Output of a DFT surrogate for materials that may not exist

[ML-DFT-r2SCAN] Pd3Ta2O8 in Cmce, neutral palladium vacancy, under palladium-rich conditions: formation energy = 1.60 eV
[ML-DFT-r2SCAN] Nb3Ir5 in Fmm2: formation energy = -0.59 eV per atom
[ML-DFT-r2SCAN] PdCu6Ti2 in Pnma: plasma frequency = 2.82 eV
[ML-r²SCANh] Tb3GaO6 in Cmc21 (remark: without LO-TO splitting): highest zone-center phonon = 680 cm⁻¹
[an ML model of a dielectric-dependent hybrid + spin-orbit coupling] β-AlxIn1−xGaO3 (x = 0.5)/β-(AlxGa1−x)2O3 (x = 0.625) (substrate: β-Al1.5In0.5O3(001)) (remark: this method failed a lab check): electron barrier from the first layer into the second = 1.13 eV
[ML-DFT-r2SCAN] amorphous S42Ti40La18 oxide (remark: a learned potential made the glass): predicted gap with tail states = 2.84 eV
[ML-DFT-r2SCAN] CaMnSn (102) surface in P4/nmm, from the bulk band edges: ionization energy = 3.70 eV
[ML-r²SCANh] LiAg7FeV7F48 in C2/m: formation energy = -2.56 eV per atom